Please note that all values here are machine-learned estimates of the indicated method's results, not actual calculations or measurements. Some random noise has been added.

For the binding energy (cost of moving the two defects far apart, all species neutral) for a defect pair in bulk 2H-MoS2 with one C atom in an interstitial position next to the Cl_S substitutional defect, the surrogate HSE06 value is 0.0 eV.
In surrogate r2SCAN, the segregation energy (energy change on moving the dopant from inside the semiconductor to its most stable interface site) associated with an extra Al atom between lattice sites at the Hf (hcp)/Ge(110) interface (remark: an idealized interface) is -2.78 eV.
With exchange and correlation described by surrogate r2SCAN, the segregation energy for an interface between La5Si3 (relaxed from COD 1531377) and Si(001) containing the Nb_i defect (remark: an idealized interface) is about -1.3 eV.
Our surrogate HSE06 estimate of the overall cluster binding energy (all species neutral, positive when more stable than the fully separated parts) for a monovacancy with three Sb substituted in its first shell in germanium is 4.70 eV.
Note that the surrogate HSE06 defect binding energy (pair and separate parts all uncharged, positive means bound) for interstitial Ru directly beside Bi substituting for O in GeO2 (P42/mnm) is about 1.4 eV.
The short answer is that the surrogate r2SCAN work of adhesion (energy per area to part the interface into relaxed surfaces, leaving the impurity where the energy is lower) for an interface holding Cl at 5.7 atoms per nm² between Os(0001) and β-gallia-type Ga2O3(100) (remark: not checked against measurements) is 0.22 J/m².
The table lists the surrogate HSE06 binding energy for the nearest-neighbour configuration of Cd on the Si sublattice and substitutional N on the O site in SiO2 (remark: all defects neutral) as about 1.37 eV.
In the case of the 1NN complex of a single Sn atom replacing Ga with one Cl atom in an interstitial position in GaP (F-43m), the neutral-pair binding energy (positive when the pair is more stable than its separate neutral parts) from surrogate HSE06 is 1.19 eV.
The entry for interstitial Nb at the junction of CuTe and Si(110) (remark: an idealized interface) records the surrogate r2SCAN interface segregation energy (referenced to the dopant inside the semiconductor, negative if the best interface site attracts it) as about -2.7 eV.
The value we adopt for the surrogate r2SCAN impurity-modified work of separation of In(101) on Sr-ended SrVO3(001) (cubic perovskite structure) with N at 0.62 monolayer coverage trapped beneath the film (remark: not checked against measurements) is about 0.0 J/m².
In this work, the bulk-to-interface transfer energy (dopant energy at the best interface site minus that in the semiconductor) for one Co atom in an interstitial position placed at the amorphous Tm0.7Al0.3O0.91N0.39-on-SiGe3(001) interface (remark: an idealized interface; a learned potential made the glass) at the surrogate r2SCAN level is -1.27 eV.
If surrogate r2SCAN+rVV10 is used for delafossite-type PtCoO2(01-12) coated with Pt(111), with 8.7e14 H atoms per square centimetre at the boundary (remark: this method has passed no lab check, and failed one on pairs that react), the resulting relaxed separation work (lower of the values for leaving the impurity on the film or on the substrate) is 1.7 J/m².
